## BaSrZn2Ge2 (space group P41212)
ML-r²SCAN results
ΔH_f: -0.56 eV/atom

## PdIrSi (space group P-62m)
ML-r²SCAN+rVV10 results
ΔH_f: -0.58 eV/atom

## Pu2BeSi3 (space group Fmmm)
ML-r²SCAN results
ΔH_f: -0.58 eV/atom

## Nb6In24SnSb4 (space group Pm-3)
ML-r²SCAN results
ΔH_f: -0.08 eV/atom